Th<sub>2</sub>Cu<sub>2</sub>Sn in Cmmm / ML-DFT-r2SCAN / imaginary part of the dielectric constant due to interband transitions at 5 eV: 8.7
MgCuGa3 in P21/m / ML-DFT-r2SCAN / imaginary part of the dielectric constant due to interband transitions at 5 eV: 3.48
LaSr3Zn8 in P3m1 / ML-DFT-r2SCAN / imaginary part of the dielectric constant due to interband transitions at 5 eV: 4.75
HfFeY in I4/mmm / ML-DFT-r2SCAN / imaginary part of the dielectric constant due to interband transitions at 5 eV: 7.33
CuMg<sub>6</sub>MnS<sub>8</sub> in P2<sub>1</sub>/c / ML-r2SCAN+U / imaginary part of the dielectric constant due to interband transitions at 5 eV: 4.57
Sc<sub>4</sub>N<sub>3</sub>S in R-3m / ML-DFT-r2SCAN / imaginary part of the dielectric constant due to interband transitions at 5 eV: 7.40
Ta8Ti8SiC13 in P4mm / ML-DFT-r2SCAN / imaginary part of the dielectric constant due to interband transitions at 5 eV: 11.4
Au<sub>2</sub>GaIn<sub>6</sub> in P-31m / ML-DFT-r2SCAN / imaginary part of the dielectric constant due to interband transitions at 5 eV: 2.27
Sc<sub>6</sub>O<sub>2</sub>P<sub>3</sub>S in C2/m / ML-DFT-r2SCAN / imaginary part of the dielectric constant due to interband transitions at 5 eV: 7.09
RhSe<sub>2</sub> in C2/m / ML-r2SCAN+rVV10 / imaginary part of the dielectric constant due to interband transitions at 5 eV: 6.91
YbPdAl<sub>2</sub> in Cmcm / ML-DFT-r2SCAN / imaginary part of the dielectric constant due to interband transitions at 5 eV: 5.51
La<sub>15</sub>Ti<sub>4</sub>Zn<sub>6</sub>Sn<sub>25</sub>O<sub>10</sub> in C2/m / ML-DFT-r2SCAN / imaginary part of the dielectric constant due to interband transitions at 5 eV: 7.72
Sc<sub>4</sub>Fe<sub>2</sub>Pd in R-3m / ML-DFT-r2SCAN / imaginary part of the dielectric constant due to interband transitions at 5 eV: 7.79
Mg<sub>14</sub>NiIn in P-3m1 / ML-DFT-r2SCAN / imaginary part of the dielectric constant due to interband transitions at 5 eV: 0.93
Nb<sub>4</sub>InGaAuN in P-6m2 / ML-DFT-r2SCAN / imaginary part of the dielectric constant due to interband transitions at 5 eV: 10.1
Cr5Ir in C2/m / ML-DFT-r2SCAN / imaginary part of the dielectric constant due to interband transitions at 5 eV: 10.8
CaIrIn<sub>5</sub> in P4/mmm / ML-DFT-r2SCAN / imaginary part of the dielectric constant due to interband transitions at 5 eV: 6.02
CaAg<sub>2</sub>Sb<sub>2</sub> in P4/nmm / ML-r2SCAN+rVV10 / imaginary part of the dielectric constant due to interband transitions at 5 eV: 5.96
Ba3Sr12In in P4/mmm / ML-DFT-r2SCAN / imaginary part of the dielectric constant due to interband transitions at 5 eV: 1.69
Zr<sub>3</sub>TiNb<sub>4</sub>Ge<sub>4</sub>C<sub>4</sub> in P3m1 / ML-DFT-r2SCAN / imaginary part of the dielectric constant due to interband transitions at 5 eV: 11.8
HfMg<sub>8</sub>Ga<sub>2</sub> in C2/m / ML-DFT-r2SCAN / imaginary part of the dielectric constant due to interband transitions at 5 eV: 2.76
SrBaIn in Pnma / ML-DFT-r2SCAN / imaginary part of the dielectric constant due to interband transitions at 5 eV: 3.45
Ce<sub>2</sub>YGaS in P4/mmm / ML-DFT-r2SCAN / imaginary part of the dielectric constant due to interband transitions at 5 eV: 6.35
Hg<sub>6</sub>Tl<sub>2</sub>Te in C2/c / ML-r2SCAN+rVV10 / imaginary part of the dielectric constant due to interband transitions at 5 eV: 3.39
CaPdRhSb<sub>2</sub> in I4/mmm / ML-DFT-r2SCAN / imaginary part of the dielectric constant due to interband transitions at 5 eV: 6.96
Hf<sub>6</sub>NiAl<sub>2</sub> in P-62m / ML-DFT-r2SCAN / imaginary part of the dielectric constant due to interband transitions at 5 eV: 8.48
YZrMo2Ir4 in P42/nmc / ML-DFT-r2SCAN / imaginary part of the dielectric constant due to interband transitions at 5 eV: 12.7
Al₃Pt₂FeZrTi₂ in Amm2, No. 38 / ML-DFT-r2SCAN / imaginary part of the dielectric constant due to interband transitions at 5 eV: 10.0
Co<sub>2</sub>NiCuBe<sub>3</sub> in P-62m / ML-DFT-r2SCAN / imaginary part of the dielectric constant due to interband transitions at 5 eV: 7.07
La<sub>2</sub>Sc<sub>5</sub>In<sub>4</sub>Rh<sub>7</sub> in Imm2 / ML-DFT-r2SCAN / imaginary part of the dielectric constant due to interband transitions at 5 eV: 8.48
LaYMg<sub>2</sub>In<sub>2</sub> in C2/m / ML-DFT-r2SCAN / imaginary part of the dielectric constant due to interband transitions at 5 eV: 6.63
AuGaAl<sub>5</sub> in P4/mmm / ML-DFT-r2SCAN / imaginary part of the dielectric constant due to interband transitions at 5 eV: 2.91